All results below come from a machine-learned surrogate that estimates what the named method would give; none is a calculation or measurement. Some random noise has been added.

[estimated r2SCAN] The relaxed adhesion energy (work per area to split the interface, minimized over which surface keeps the impurity) for the Zn(0001)/β-YF3-type YF3(010) interface with 1.2e15 atoms/cm² of C (remark: not checked against measurements) is 0.3 J/m2.
Estimated HSE06 predicts the pair binding energy (neutral charge states, negative if unbound) for an interstitial Au atom immediately neighbouring the Ni_Si substitutional defect in Si to be about 2.07 eV.
We consider a single Mo interstitial held at the vacancy-dopant cluster Ge4V in Si (remark: all defects neutral), for which the estimated HSE06 stepwise interstitial binding energy is 2.75 eV.
With estimated HSE06, the complex binding energy (sum of the two neutral formation energies minus that of the neutral pair) for a single H interstitial directly beside Na at a site normally held by Ge in SiGe (F-43m) is about 2.2 eV.
Going by estimated HSE06, the binding energy for a vacant Zn site in ZnSe (F-43m) after capturing an extra Nb atom between lattice sites (remark: all defects neutral) should be about 5.0 eV.
The predicted relaxed separation work for an interface holding an amount of S equivalent to 0.56 ML between Au(111) and rock salt-type KCl(001) (remark: this method failed a lab check: a work of adhesion's change between two substrates), using estimated r2SCAN+rVV10, is about 0.3 J/m².
Evaluating the dopant segregation energy (best interface site relative to the semiconductor interior, negative if the interface is preferred) for VPt2 (relaxed from COD 1538092) on Si(110) with the N interstitial at the interface (remark: an idealized interface) with estimated r2SCAN gives -0.6 eV.
The estimated r2SCAN+rVV10 value of the relaxed film-substrate work of separation for the Mo(110)/Sr-ended orthorhombic perovskite-type SrHfO3(010) interface after the addition of 1.2e15 O atoms per square centimetre (remark: this method failed a lab check: a work of adhesion's change between two substrates) is about 1.1 J/m².
Density functional theory with estimated r2SCAN puts the interfacial segregation energy (energy at the preferred interface site, taking the semiconductor interior as zero) for one Hf atom in an interstitial position sitting between the amorphous Y0.6B0.4O1.5 film and the Si(001) surface (remark: an idealized interface; a learned potential made the glass) at -1.30 eV.
As for an interstitial H atom directly beside an interstitial Ti atom in θ-Al2O3, the binding energy (drop in energy from two distant neutral defects to one neutral pair) with estimated HSE06 comes out at 2.15 eV.
